MgInAlTe₄ [No. 125] by ML-r²SCAN and r²SCAN+rVV10 → optical dielectric constant 7.02